Estimates from a network trained on simulations for real and hypothetical materials (not simulated directly).

[ML-r2SCAN+rVV10] Cs2I3K in Pmna: effective mass of electrons = 0.36 m_e
[ML-r2SCAN+U] Be4Hf3O16V3 in P2/c: effective mass of electrons = 7.3 m_e
[ML-r²SCAN] CsF5Ti in P-1: effective mass of electrons = 21.1 m_e
[ML-r²SCAN] N12SeTa6Zn4 in I-43m: effective mass of electrons = 0.67 m_e
[ML-r2SCAN+rVV10] C4H8RhOPSe2 in P-1: effective mass of electrons = 2.45 m_e
[ML-r²SCAN] Ge4P4Ru in P1: effective mass of electrons = 0.38 m_e
[ML-r²SCAN] InKS3Sc in Pnma: effective mass of electrons = 1.49 m_e
[ML-r2SCAN+U] Fe2Li3O5 in P-1: effective mass of electrons = 4.4 m_e
[ML-r²SCAN] Fr3CsBr2Cl2F16 in P-1: effective mass of electrons = 13.0 m_e
[ML-r2SCAN+rVV10] C14H12Br2HgN2O4 in P-1: effective mass of electrons = 4.9 m_e
[ML-r²SCAN] KRb2Na2AgS3 in P4/nmm: effective mass of electrons = 0.39 m_e
[ML-r²SCAN] F12HfMgNa2Si in P-31c: effective mass of electrons = 2.49 m_e
[ML-r2SCAN+rVV10] C16H14N2O4 in P-1: effective mass of electrons = 5.3 m_e
[ML-r2SCAN+U] GeLa2NiO6 in P-1: effective mass of electrons = 3.0 m_e
[ML-r²SCAN] Rb2KRuO4 in I4/mmm: effective mass of electrons = 11.5 m_e
[ML-r²SCAN] Li4P2O8·4H2O in P21/c: effective mass of electrons = 4.6 m_e